Neural-network predictions for known or invented materials (not calculations)

ML-HSE06 run on Co2(CO3)Cl2 (P42/mmc), O vacancy (remark: further charges may be stable) finished: transition level above valence band (0/-1) = 3.5 eV
ML-HSE06 run on KCoZrS3 (P21/m), Au on S's site (remark: further charges may be stable) finished: transition level above valence band (0/-1) = 0.9 eV
ML-HSE06 run on tetragonal Ga2AsP (P-4m2), O substitutional on P (remark: further charges may be stable) finished: transition level above valence band (0/-1) = 1.1 eV
ML-DD-RSH-CAM run on orthorhombic AlInTe3 (Cmc21), In antisite on the Al site (remark: further charges may be stable) finished: transition level above valence band (0/-1) = 1.5 eV